# Predictions of a model fitted to DFT (not first-principles results)

We ran ML-r²SCAN on amorphous Co65W17B18 (remark: a learned potential made the glass) and found that its dens. is 11.15 g/cc. We ran ML-r²SCAN on Hf3Ta2Ga10O15 in Pmmm and found that its predicted band gap is 0.00 eV. We ran ML-r2SCAN+rVV10 on ML platinum disulfide on an aluminum(110) electrode and found that its unrelaxed work of adhesion is 1.01 J/m2. We ran ML-HSE06, on the structure from r2SCAN on Ba5Si2N6 in C2/c, #15 and found that its high-frequency dielectric constant (HSE06) is 5.33. We ran ML-r²SCAN on amorphous Al39Y16Si45 (remark: a learned potential made the glass) and found that its formation energy is -0.16 eV per atom. When HfPb2O4 (110) in P42/mbc, #135 is calculated with ML-r2SCAN+rVV10, the ionization energy is 4.89 eV. We ran ML-r²SCAN on OsFr3H7 in Fmm2, #42 (temperature: 300) and found that its r2SCAN-BTE orientationally averaged lattice thermal conductivity at 300 K in the isotopically pure limit is 1.28 W/m-K. We ran ML-r2SCAN+rVV10 with HSE06 band edges on I41/amd YPO4(110) on Pnma CaSnO3(010), fit 2 and found that its valence-band edge of the film above that of the substrate is -0.72 eV. We ran ML-r2SCAN with HSE06 band edges on a vacant Br site in LaBr3 in P-3c1, #165 (under the most favorable growth conditions for the defect) (remark: further charges may be stable) and found that its ΔHf (EF = E_VBM + Eg/2) is -0.15 eV. When the Au–Te antisite pair in SnAuSbTe3 in P21/m, #11 (charge: 0) is calculated with ML-r2SCAN+rVV10, the site-exchange energy for two neighboring atoms is 1.10 eV. We ran ML-r²SCAN on a dilute Ag solute in Al in Fm-3m and found that its impurity solution energy relative to its pure element is 0.21 eV. We ran ML-r²SCAN on Rh3Ir3Zn3Ca8Sr4 in P312, #149 and found that its E_form is -0.32 eV per atom. When Sn2RuH6 in Fm-3m, #225 is calculated with ML-HSE, the predicted band gap is 1.07 eV. When Mn2Te2S in R-3m, #166 is calculated with ML-r2SCAN+rVV10, the shear modulus of elasticity is 17.0 GPa. When CaZr6Se8 in R-3 is calculated with ML-HSE, the predicted band gap is 0.00 eV. When SnNa2Rb3As2 (0001) in P63/mmc, #194 is calculated with ML-r2SCAN+rVV10, the surface energy γ is 0.21 J/m2. We ran ML-r²SCAN on Y3Ir/a-Al2O3 (remark: a learned potential made the glass) and found that its unrelaxed W_sep is 3.21 J/m2. When La3NiNbCl5 in P63/mmc is calculated with ML-r2SCAN+rVV10, the predicted band gap is 0.00 eV. We ran ML-r²SCAN on Al72BiO72N23 in P3m1, #156 (300 K) and found that its κL (isotopically pure) is 30.5 W/m-K. We ran ML-r²SCAN on ordered Hg0.5Cd0.5Se (100) in Pbam, #55 and found that its ionization energy is 5.77 eV. When TiPt3 on diamond(001) is calculated with ML-r²SCAN, the specific interface energy γi is 4.27 J/m2. When Ca7Ge4Cl28 in P-1 is calculated with ML-r2SCAN+rVV10, the valence-band hole effective mass is 15.5 m₀. We ran ML-r2SCAN+rVV10 on amorphous 66.3SiO2·14.3La2O3·19.4MgO (remark: a learned potential made the glass) and found that its dens. is 3.71 g/cc. When MgCaP4Cl12F12 (101) in P41212, #92 is calculated with ML-r²SCAN, the surface energy γ is 0.07 J/m2.